Surrogate-model predictions

monoclinic HfO2, W substituting for Hf immediately neighbouring Na on the Hf sublattice by ML-predicted HSE06 -> defect-pair binding energy for Na_Hf(-3) + W_Hf(0) → Na_Hf–W_Hf(-3) 0.17 eV